Estimated by a model fitted to DFT

When Ni3Ge(111) [Pm-3m] grown on Xe(111) [Fm-3m] is calculated with ML-r²SCAN+rVV10 (remark: this method failed a lab check: work of separation), the work per unit area to separate the interface into two free surfaces is 0.3 J m⁻².